Surrogate-model predictions

## θ-Al2O3, 1NN complex of the Nb_Al substitutional defect with N substituting for O
surrogate HSE06 results
remark: shallow levels aren't counted
location of ε(0/-1) above the valence band edge: 5.33 eV

## m-HfO2, nearest-neighbor pair of interstitial chromium and substitutional lanthanum on the hafnium sublattice
ML-HSE06 results
remark: shallow levels aren't counted
transition level above valence band (+3/+2): 1.3 eV

## bixbyite In2O3 in Ia-3, N interstitial next to Zn at a site normally held by In
surrogate HSE06 results
remark: shallow levels aren't counted
transition level for +2/+1 relative to the VBM: 0.96 eV

## zinc-blende AlAs, 1NN complex of the Na-on-Al substitution with Cu occupying one Al site
ML-estimated HSE06 results
remark: shallow levels aren't counted
E(0/-1) − E_VBM: 0.45 eV

## 4H-SiC, single W atom replacing Si and substitutional Cl on the C site on neighbouring sites
ML-predicted HSE06 results
remark: shallow levels aren't counted
location of ε(+3/+2) above the valence band edge: 1.35 eV

## wurtzite GaN in P63mc, nearest-neighbour pair of one Co atom in an interstitial position and the H interstitial
ML-predicted HSE06 results
remark: shallow levels aren't counted
transition level above valence band (+2/0): 2.25 eV

## HfZrO4 in Pc, first-neighbour pair formed by Ga on the Hf sublattice and one H atom in an interstitial position, an ordered alloy
estimated HSE06 results
remark: shallow levels aren't counted
ε(0/-2) referenced to the valence band edge: 4.23 eV

## 2H-WSe2 in P63/mmc, Ti atom occupying a W site next to an extra, interstitial Cu atom
ML-estimated HSE06 results
remark: shallow levels aren't counted
transition level above valence band (0/-1): 0.29 eV

## diamond, Se_C-Ni_i complex
ML-predicted HSE06 results
remark: shallow levels aren't counted
energy of the +1/0 transition above the valence band top: 2.99 eV

## zinc-blende BAs, substitutional Y on the B site as a nearest neighbour of Re occupying one B site
estimated HSE06 results
remark: shallow levels aren't counted
transition level above valence band (+2/+1): 0.56 eV

## β-Ga2O3, H_i defect directly beside one N atom in an interstitial position
ML-HSE06 results
remark: shallow levels aren't counted
transition level above valence band (+2/0): 1.87 eV

## β-Si3N4, interstitial K with one K atom in an interstitial position as its nearest neighbour
estimated HSE06 results
remark: shallow levels aren't counted
transition level above valence band (0/-2): 5.54 eV

## rock-salt MgO, Be occupying one Mg site next to Y occupying one Mg site
ML-HSE06 results
remark: shallow levels aren't counted
thermodynamic charge transition level (+1/0) from the valence band: 5.76 eV

## InGaZnO4 in P2/m, Br-on-O substitution next to substitutional Lu on the Ga site, an ordered alloy
ML-predicted HSE06 results
remark: shallow levels aren't counted
+3/+2 ionization level above the VBM: 0.15 eV

## monoclinic ZrO2, Li in place of one Zr atom next to Ta substituting for Zr
ML-predicted HSE06 results
remark: shallow levels aren't counted
E(-2/-3) − E_VBM: 5.18 eV

## zircon-type ZrSiO4, first-neighbour pair formed by Ag at a site normally held by Zr and substitutional Mg on the Si site
ML-HSE06 results
remark: shallow levels aren't counted
0/-1 thermodynamic level (from VBM): 0.97 eV